These calculated values have been blurred a little, so none is exact

monoclinic HfO2, nearest-neighbour configuration of S on the O sublattice and a single O interstitial / approximate HSE06 (remark: S_O–O_i(0) has rearranged away from the named sites) / binding energy of the neutral pair 2.15 eV
4H-SiC, complex of F on the C site and a Ti_Si substitution / approximate HSE06 / binding energy of the pair in charge state +3 0.76 eV
alpha-Al2O3 (space group R-3c), complex of Si at an Al site and Zn replacing an Al atom / approximate HSE06 / charge transition level (+2/+1) below the conduction band minimum 7.56 eV
monoclinic ZrO2 (space group P21/c), Ge on Zr's site next to interstitial F / approximate HSE06 (remark: Ge_Zr–F_i can rearrange into a lower defect) / transition level above valence band (-1/-3) 4.19 eV